melt-quenched amorphous As$_{33}$H$_{31}$Si$_{36}$ (2.060 g/cm3); ML-r²SCAN (remark: a learned potential made the glass); static dielectric constant ε$_0$ 10.8
melt-quenched amorphous In$_{0.76}$Ga$_{0.16}$Si$_{0.08}$O$_{1.54}$; ML-r²SCAN (remark: a learned potential made the glass); static dielectric constant ε$_0$ 14.5
melt-quenched amorphous Y$_{0.41}$Hf$_{0.32}$Al$_{0.27}$O$_{1.66}$; ML-r²SCAN (remark: a learned potential made the glass); static dielectric constant ε$_0$ 16.5
melt-quenched amorphous Hf$_{0.71}$Ti$_{0.17}$Si$_{0.12}$O$_2$; ML-r²SCAN (remark: a learned potential made the glass); static dielectric constant ε$_0$ 17.7
amorphous Al62Zr38 oxide; ML-r²SCAN (remark: a learned potential made the glass); static dielectric constant ε$_0$ 14.3
melt-quenched amorphous B$_{0.57}$Al$_{0.28}$Ba$_{0.15}$O$_{1.425}$; ML-r²SCAN (remark: a learned potential made the glass); static dielectric constant ε$_0$ 6.65
amorphous Hf78Al22 oxynitride with 9% N; ML-r²SCAN (remark: a learned potential made the glass); static dielectric constant ε$_0$ 18.1
melt-quenched amorphous As$_{47}$Ge$_{18}$Se$_{35}$; ML-r²SCAN (remark: a learned potential made the glass); static dielectric constant ε$_0$ 12.5
amorphous Ge37S28Ga23In12 oxide; ML-r²SCAN (remark: a learned potential made the glass); static dielectric constant ε$_0$ 7.23
melt-quenched amorphous C$_{0.5}$Ge$_{0.5}$ (2.513 g/cm3); ML-r²SCAN (remark: a learned potential made the glass); static dielectric constant ε$_0$ 14.3
melt-quenched amorphous AlSiBO$_x$N$_y$ (Al:Si:B = 48:35:17, O:N = 15:85); ML-r²SCAN (remark: a learned potential made the glass); static dielectric constant ε$_0$ 9.1
melt-quenched amorphous W$_{0.64}$Hf$_{0.36}$O$_{2.64}$; ML-r²SCAN (remark: a learned potential made the glass); static dielectric constant ε$_0$ 11.2